# Output of a DFT surrogate for materials that may not exist (not simulated directly)

crystal  functional  remark  average coordination number of the cations
a-La2O3-Al2O3-Sc2O3 (molar ratio 61:21:18)  ML-r²SCAN+rVV10  a learned potential made the glass  6.00